Q: What does ML-r²SCAN+rVV10 give for orthorhombic Gd3GaO6 (110) with a rhombohedral thallium bismuth sulfide (10-14) overlayer (remark: this method failed a lab check)?
A: The work of separation (WoS) is 0.87 J/m2.

Task: estimate the ML-r²SCAN result for the (001) surface of Ir6Pt2B8I (C2/m).
Answer: work function φ 5.31 eV

Task: estimate the ML-r²SCAN+rVV10 result for Pnna GeAsSe(001) on P-31c Ti6O(0001) (remark: this method failed a lab check).
Answer: work of separation (WoS) 2.89 J/m2

Task: estimate the ML-r²SCAN result for LaAgSeTe (I212121).
Answer: ε∞ 8.7

Q: What does ML-r²SCAN+U+rVV10 give for Cs2Rb2Mn2BrCl7 (Cmc21)?
A: The effective mass of a hole (m*h) is 11.3 mₑ.

Q: What does ML-r²SCAN+rVV10 give for FeInYNdO6 (P-1)?
A: The effective mass of a hole (m*h) is 2.83 mₑ.

Task: estimate the ML-HSE result for Zn2MgCaTe2Se2 (P21/m).
Answer: estimated bandgap energy 2.22 eV

Q: What does ML-r²SCAN+rVV10 give for amorphous Zn–Ga–Si–O (21.2 at.% Zn, 12.3 at.% Ga, 8.9 at.% Si and 57.5 at.% O) (remark: a learned potential made the glass)?
A: The Young modulus is 87 GPa.

Task: estimate the ML-r²SCAN+rVV10 result for Pnma LaYO3(110) on P63mc GaN(11-20) (remark: this method failed a lab check).
Answer: work of separation (WoS) 1.70 J/m2

Task: estimate the ML-HSE06+D3 result for Li2AlGaTe4 (P21/c).
Answer: estimated bandgap energy 2.47 eV

Q: What does ML-r²SCAN with HSE06 band edges give for Sr incorporated on the Ba sublattice (SrBa) in Zn2BaAs2 (Pnma) (remark: further charges may be stable)?
A: The (0/-1) acceptor level above the valence band is 0.99 eV.

Task: estimate the ML-r²SCAN result for the (010) surface of Nb2Fe7Si3 (Cmcm).
Answer: work function φ 4.39 eV